Please note that all values here are machine-learned estimates of the indicated method's results, not actual calculations or measurements. Some random noise has been added.

For a system consisting of a single Cl interstitial at the interface that Si(110) forms with ScGe (remark: an idealized interface), the estimated r2SCAN dopant segregation energy (positive if the dopant prefers the semiconductor interior to every interface site) is about -3.0 eV.
For a system consisting of Se on the Si sublattice at the interface between LaCu2 (relaxed from COD 1524225) and Si(111) (remark: an idealized interface), the estimated r2SCAN minimum segregation energy (interface minus semiconductor interior, at the most favourable site) is -2.4 eV.
For Ti at an interstitial site where amorphous Al0.8Y0.2O1.5 meets Ge(001) (remark: an idealized interface; a learned potential made the glass), the segregation energy (negative when the best interface site is more stable than a site inside the semiconductor) expected from estimated r2SCAN is -3.5 eV.
Applied to an interface between amorphous TiO2 and Ge(001) containing Pd at an interstitial site (remark: an idealized interface; a learned potential made the glass), estimated r2SCAN gives the interface segregation energy as -0.93 eV.
For an extra Co atom between lattice sites at the interface between RhGe (MnP type) and Ge(001) (remark: an idealized interface), we find the estimated r2SCAN interface segregation energy (referenced to the dopant inside the semiconductor, negative if the best interface site attracts it) to be about -2.23 eV.
The estimated r2SCAN functional places the best-site segregation energy for substitutional C at the interface of Si(001) with an overlayer of amorphous Sc0.9Al0.1O1.5 (remark: an idealized interface; a learned potential made the glass) at -1.5 eV.
This section concerns the Te-on-Ge substitution at the boundary between Ge(001) and a film of amorphous Zr0.8Sc0.2O1.9 (remark: an idealized interface; a learned potential made the glass), whose interface segregation energy (lowest-energy interface site minus semiconductor bulk site) in estimated r2SCAN is about -1.71 eV.
The table lists the estimated r2SCAN segregation energy (dopant energy at the best interface site minus that inside the semiconductor) for one Au atom in an interstitial position at the SiGe(001) face beneath a layer of amorphous Ti0.8B0.2O1.63N0.18 (remark: an idealized interface; a learned potential made the glass) as -0.5 eV.
We report the estimated r2SCAN best-site segregation energy (interface minus semiconductor interior) for amorphous Tm0.7Al0.3O0.91N0.39 on SiGe3(001) with N at an interstitial site at the interface (remark: an idealized interface; a learned potential made the glass) as -0.46 eV.
Estimated r2SCAN puts the segregation energy (energy change on moving the dopant from inside the semiconductor to its most stable interface site) for an interface between TiCu2Al and Si(111) containing substitutional Sn (remark: an idealized interface) at -0.1 eV.
Method: estimated r2SCAN; property: bulk-to-interface segregation energy; structure: the Ag_i defect at the interface of Ta2Si on SiGe(001) (remark: an idealized interface); value: -2.0 eV.
Here the segregation energy (minimum dopant energy over interface sites minus its energy within the semiconductor) for the S-on-Ge substitution placed at the Mo3Si (A15)-on-Ge(001) interface (remark: an idealized interface) is given by estimated r2SCAN as -2.7 eV.
Next is Se occupying one Ge site where YNi meets Ge(110) (remark: an idealized interface), where estimated r2SCAN puts the segregation energy (energy change on moving the dopant from inside the semiconductor to its most stable interface site) at -3.35 eV.
The interface segregation energy (referenced to the dopant inside the semiconductor, negative if the best interface site attracts it) that estimated r2SCAN assigns to a substitutional Se atom at the interface that Ge(001) forms with Ir2Si (Co2Si type) (remark: an idealized interface) is -1.8 eV.
For the segregation energy per atom (most stable interface position minus a position inside the semiconductor) for one W atom in an interstitial position at the interface of Si(001) with an overlayer of Er2Pt (remark: an idealized interface), the estimated r2SCAN value is -2.2 eV.
Modelling the Zr interstitial at an interface site in the PdSi (MnP type)/Ge(001) stack (remark: an idealized interface) with estimated r2SCAN, one finds that the interfacial segregation energy (energy at the preferred interface site, taking the semiconductor interior as zero) is -2.74 eV.
Evaluating the best-site segregation energy for the Pd/SiGe(001) interface with an extra Ta atom between lattice sites (remark: an idealized interface) with estimated r2SCAN gives -1.7 eV.
